Surrogate-model predictions

ML-predicted HSE06 hybrid DFT predicts that Nb on Si's site next to interstitial O in alpha-quartz SiO2 in P3221 (remark: shallow levels aren't counted) has a transition level above valence band (+2/+1) of 0.02 eV.

ML-HSE06 hybrid DFT gives the As<sub>Si</sub>–Al<sub>Hf</sub> complex in zircon-type HfSiO<sub>4</sub> (remark: shallow levels aren't counted) a transition level above valence band (+1/0) of 0.38 eV.

estimated HSE06 hybrid DFT predicts that the H<sub>i</sub>–Ti<sub>Hf</sub> complex in ferroelectric orthorhombic HfO<sub>2</sub> (remark: shallow levels aren't counted) has a transition level above valence band (+1/0) of 3.44 eV.

estimated HSE06 hybrid DFT gives the V<sub>Hf</sub>–O<sub>Hf</sub> complex in ordered Hf<sub>0.5</sub>Zr<sub>0.5</sub>O<sub>2</sub> in Pc (ordered mixed crystal) (remark: shallow levels aren't counted) a transition level above valence band (-1/-2) of 1.66 eV.